Machine-learning estimates, not calculations

film of rhombohedral BaSiF<sub>6</sub>(11-20) on hexagonal PbI<sub>2</sub>(0001) by estimated r²SCAN+rVV10 -> ideal work of separation 0.18 J/m^2
LaAlO<sub>3</sub>(10−10)–Al<sub>3</sub>Sc(111) interface by estimated r²SCAN+rVV10 (remark: this method failed a lab check: a work of adhesion's change between two substrates) -> ideal work of separation 1.29 J/m^2